A fitted model's guesses for materials that may not exist (not first-principles results):

| Compound | Functional | Unrelaxed work of separation [J/m²] |
|---|---|---|
| monolayer ZrSe2 contacted by Ir(110) | ML-r²SCAN+rVV10 | 1.85 |
| monolayer MoSi2N4 contacted by Ta(111) | ML-r²SCAN+rVV10 | 0.61 |
| monolayer GeS contacted by Ag(100) | ML-r²SCAN+rVV10 | 0.82 |
| monolayer α-In2Se3 (octahedral In down) contacted by Fe(100) | ML-r²SCAN+rVV10 | 4.35 |
| monolayer ZrS2 contacted by PtTe | ML-r²SCAN+rVV10 | 0.29 |
| monolayer ZrNCl on Hf(0001) | ML-r²SCAN+rVV10 | 1.07 |
| monolayer SnSe2 contacted by Rh(111) | ML-r²SCAN+rVV10 | 3.25 |
| monolayer PtS2 contacted by TiC(100) | ML-r²SCAN+rVV10 | 0.69 |
| monolayer MoSe2 contacted by ZrSiTe | ML-r²SCAN+rVV10 | 0.29 |
| monolayer GeSe contacted by CoSi2(110) | ML-r²SCAN+rVV10 | 1.85 |
| monolayer phosphorene contacted by Ni(111) | ML-r²SCAN+rVV10 | 3.15 |
| monolayer GaS contacted by PtTe | ML-r²SCAN+rVV10 | 0.26 |
| monolayer MoTe2 contacted by TaC(100) | ML-r²SCAN+rVV10 | 0.81 |
| monolayer PtTe2 contacted by Ni(100) | ML-r²SCAN+rVV10 | 1.89 |
| monolayer PbI2 contacted by Ti3C2Cl2 | ML-r²SCAN+rVV10 | 0.19 |
| monolayer GaSe contacted by HfSiS | ML-r²SCAN+rVV10 | 0.27 |